Surrogate-model predictions

According to surrogate r2SCAN+rVV10, Pm-3m FeRh(100) on Pm-3n W(111) has an ideal work of separation of 5.49 J m-2.
At the surrogate r2SCAN+rVV10 level, R-3m RbSmS2(10-14) on P21/m ZrS3(001) shows an ideal work of separation of 0.31 J m-2.
At the surrogate r2SCAN+rVV10 level, the cubic Ti2C(110)/fcc Ag(110) interface shows an ideal work of separation of 3.1 J m-2.
According to surrogate r2SCAN+rVV10, Pnma GdAlO3(001) on Pnma LaGaO3(001) has an ideal work of separation of 3.3 J m-2.
According to surrogate r2SCAN+rVV10, the tetragonal V3B2(100)/cubic CoAl(100) interface has an ideal work of separation of 6.38 J m-2.
At the surrogate r2SCAN+rVV10 level, the cubic BaMoO3(100)/cubic YPt3(110) interface shows an ideal work of separation of 2.5 J m-2.
At the surrogate r2SCAN+rVV10 level, Fm-3m Cu(110) on C2/c SrSiO3(10-1) (remark: this method failed a lab check: work of separation) shows an ideal work of separation of 0.73 J m-2.
At the surrogate r2SCAN+rVV10 level, the MAX-phase Zr2InN(0001)/rhombohedral RbHoO2(0001) interface (remark: this method failed a lab check: work of separation) shows an ideal work of separation of 0.51 J m-2.
At the surrogate r2SCAN+rVV10 level, the cubic NdSe(100)/trigonal Te(10-10) interface (remark: this method failed a lab check: work of separation) shows an ideal work of separation of 1.11 J m-2.
According to surrogate r2SCAN+rVV10, the tetragonal GeO2(110)/tetragonal BaO2(001) interface has an ideal work of separation of 0.65 J m-2.
According to surrogate r2SCAN+rVV10, the cubic LuRh2(111)/cubic YMg(100) interface has an ideal work of separation of 3.74 J m-2.
At the surrogate r2SCAN+rVV10 level, the B2 YAg(110)/rhombohedral RbHoS2(10-14) interface (remark: this method failed a lab check: work of separation) shows an ideal work of separation of 1.18 J m-2.
At the surrogate r2SCAN+rVV10 level, Pm-3m Ca3BiN(110) on F-43m BAs(110) shows an ideal work of separation of 0.98 J m-2.
At the surrogate r2SCAN+rVV10 level, the orthorhombic AuSn4(010)/fcc Al(100) interface shows an ideal work of separation of 1.42 J m-2.
At the surrogate r2SCAN+rVV10 level, the cubic TiN(100)/cubic PbTe(100) interface (remark: this method failed a lab check: work of separation) shows an ideal work of separation of 0.63 J m-2.
According to surrogate r2SCAN+rVV10, the hexagonal Ti2AlC(0001)/tetragonal MnPd(001) interface has an ideal work of separation of 3.85 J m-2.